Estimated by a model fitted to DFT

When Sc substituting for Si neighboring a Si-site vacancy (Sc_Si–V_Si) in sinoite (disilicon dinitride oxide) is calculated with surrogate hybrid DFT (HSE06) (remark: shallow levels aren't counted), the (3-/4-) CTL above the VBM is 4.42 eV.